ML-HSE06+D3 predicts that a neutral S vacancy in GeAs2S4 in R-3m (S-rich limit) has a formation energy E_f of 1.10 eV.

ML-r²SCAN predicts that a neutral Y vacancy in ZnPd2Y4 in R-3m (Y-rich limit) has a formation energy E_f of 1.61 eV.

ML-r²SCAN predicts that a neutral N vacancy in AuLa4N2 in Cmcm (N-rich limit) has a formation energy E_f of 3.40 eV.

ML-r²SCAN predicts that a neutral Al vacancy in SnAlPd in P63/mmc (Al-rich limit) has a formation energy E_f of 0.85 eV.

ML-r2SCAN+rVV10 gives a neutral Te vacancy in RbYHgTe3 in Cmcm (Te-rich) a formation energy E_f of 1.52 eV.

ML-r²SCAN gives a neutral O vacancy in Bi2Ca3O6 in Pmc21 (O-rich limit) a formation energy E_f of 3.49 eV.

ML-r²SCAN predicts that a neutral O vacancy in SrBe2Si2O7 in Pmn21 (O-rich) has a formation energy E_f of 6.06 eV.

ML-r²SCAN gives a neutral Sr vacancy in Ag3SrBa4 in Pmm2 (Sr-rich limit) a formation energy E_f of 0.97 eV.

ML-r²SCAN gives a neutral O vacancy in La2GeBiO6 in P21/c (O-rich) a formation energy E_f of 3.53 eV.

ML-r²SCAN gives a neutral Hg vacancy in HgSe in F-43m (Hg-rich limit) a formation energy E_f of 1.71 eV.

ML-r²SCAN gives a neutral Pt vacancy in TiPtBiO6 in Pna21 (Pt-rich limit) a formation energy E_f of 4.57 eV.

ML-r²SCAN gives a neutral Se vacancy in In2GeSe5 in P21/c (Se-rich limit) a formation energy E_f of 1.11 eV.

ML-r2SCAN+rVV10 predicts that a neutral S vacancy in Na4Pu3ZrS8 in R-3m (S-rich) has a formation energy E_f of 4.58 eV.

ML-r²SCAN gives a neutral N vacancy in TaZrN3 in R3c (N-rich limit) a formation energy E_f of 3.35 eV.

ML-r²SCAN predicts that a neutral F vacancy in AlHF2 in Cc (F-rich limit) has a formation energy E_f of 6.62 eV.

ML-r²SCAN gives a neutral S vacancy in Ti2NiS4 in C2/m (S-rich limit) a formation energy E_f of 2.91 eV.

ML-r2SCAN+U gives a neutral Y vacancy in YBiO3 in C2/c (Y-rich) a formation energy E_f of 12.75 eV.

ML-r2SCAN+rVV10 predicts that a neutral Ge vacancy in NdKGeS4 in P21 (Ge-rich limit) has a formation energy E_f of 3.25 eV.

ML-r²SCAN gives a neutral N vacancy in Al7ScN8 in Cm (N-rich limit) a formation energy E_f of 5.36 eV.

ML-r²SCAN gives a neutral O vacancy in CaSO4 in R3m (O-rich) a formation energy E_f of 2.66 eV.

ML-r²SCAN gives a neutral C vacancy in BiTi4C2 in P63/mmc (C-rich limit) a formation energy E_f of 3.08 eV.

ML-r2SCAN+U predicts that a neutral C vacancy in TlFeO4C in Pbcm (C-rich limit) has a formation energy E_f of 6.45 eV.

ML-r2SCAN+rVV10 gives a neutral Bi vacancy in BiNi2La2 in Cmmm (Bi-rich limit) a formation energy E_f of 2.66 eV.